Surrogate-model predictions for materials that may not exist:

When the (112) face of Sr2Cd(SO4)F4 [No. 51] is calculated with ML-r2SCAN, the ionization potential (IP) is 6.79 eV. We ran ML-r2SCAN with HSE06 band edges on Hf3Ge2 on O-terminated diamond(001) (remark: this method failed a lab check) and found that its barrier height ΦBn is 2.99 eV. When CaCoO3 [No. 15] is calculated with ML-HSE06, the estimated band gap is 2.00 eV. We ran ML-r2SCAN+U on NaCeTiO4 [No. 129] and found that its hole effective mass is 9.0 m₀.